ordered VP2RuSe7.5S0.5 [P-3, no. 147] by ML-r2SCAN+rVV10 → bulk modulus B 31.5 GPa
CaSn3F12 [P-1, no. 2] by ML-r²SCAN → bulk modulus B 12.5 GPa
MgCd2BeS4 [Pc] by ML-r2SCAN+rVV10 → bulk modulus B 71 GPa
Pd4Cu3In [P4/mmm, no. 123] by ML-r²SCAN → bulk modulus B 164 GPa